Machine-learning estimates, not calculations

{"formula": "α-Al2O3", "sg": "R-3c", "case": "Ag on Al's site next to Ca on Al's site", "xc": "ML-estimated hybrid DFT (HSE06)", "binding energy (positive if they attract) (between neutral defects) [eV]": 0.87}
{"formula": "rutile germanium dioxide", "case": "beryllium at an interstitial site neighboring a germanium vacancy", "xc": "ML-hybrid DFT (HSE06)", "binding energy (positive if they attract) (v_Ge(0) + Be_i(+2) → v_Ge–Be_i(+2)) [eV]": 1.99}
{"formula": "4H-silicon carbide", "sg": "P63mc", "case": "substitutional chlorine impurity at the carbon site neighboring a substitutional bismuth impurity at the silicon site", "xc": "surrogate hybrid DFT (HSE06)", "binding energy (positive if they attract) (between neutral defects) [eV]": 1.94}
{"formula": "wurtzite aluminum nitride", "case": "iron at an interstitial site neighboring a substitutional arsenic impurity at the nitrogen site", "xc": "estimated hybrid DFT (HSE06)", "binding energy (positive if they attract) (Fermi level at mid-gap) [eV]": 0.34}
{"formula": "A-type lanthanum oxide", "case": "sodium at an interstitial site neighboring a substitutional carbon impurity at the oxygen site", "xc": "ML-estimated hybrid DFT (HSE06)", "binding energy (positive if they attract) (C_O(0) + Na_i(+1) → C_O–Na_i(+1)) [eV]": 0.3}
{"formula": "hexagonal boron nitride", "case": "copper at an interstitial site neighboring copper at an interstitial site", "xc": "estimated hybrid DFT (HSE06)", "binding energy (positive if they attract) (Fermi level at mid-gap) [eV]": -0.78}
{"formula": "zinc-blende GeSi", "case": "substitutional fluorine impurity at the silicon site neighboring a substitutional boron impurity at the silicon site, an ordered alloy", "xc": "ML-hybrid DFT (HSE06)", "binding energy (positive if they attract) (B_Si(-1) + F_Si(+2) → B_Si–F_Si(+1)) [eV]": 0.67}
{"formula": "monoclinic hafnium oxide", "case": "substitutional titanium impurity at the hafnium site neighboring a substitutional rhenium impurity at the hafnium site", "xc": "estimated hybrid DFT (HSE06)", "binding energy (positive if they attract) (Re_Hf(+1) + Ti_Hf(0) → Re_Hf–Ti_Hf(+1)) [eV]": 0.07}
{"formula": "HfSiO4 (hafnium silicate)", "sg": "I41/amd", "case": "substitutional rhenium impurity at the hafnium site neighboring a substitutional chlorine impurity at the oxygen site", "xc": "surrogate hybrid DFT (HSE06)", "binding energy (positive if they attract) (Cl_O(+1) + Re_Hf(-1) → Cl_O–Re_Hf(0)) [eV]": 1.25}
{"formula": "β-silicon nitride", "case": "substitutional strontium impurity at the silicon site neighboring a substitutional carbon impurity at the nitrogen site", "xc": "ML-hybrid DFT (HSE06)", "binding energy (positive if they attract) (Fermi level at the valence band's top) [eV]": 2.13}
{"formula": "Si2N2O", "sg": "Cmc21", "case": "S on O's site next to Sn on Si's site", "xc": "surrogate hybrid DFT (HSE06)", "binding energy (positive if they attract) (S_O(+2) + Sn_Si(0) → S_O–Sn_Si(+2)) [eV]": 1.11}
{"formula": "cubic scandium oxide", "sg": "Ia-3", "case": "manganese at an interstitial site neighboring a substitutional phosphorus impurity at the oxygen site", "xc": "ML-predicted hybrid DFT (HSE06)", "binding energy (positive if they attract) (P_O(+3) + Mn_i(+2) → P_O–Mn_i(+5)) [eV]": -0.36}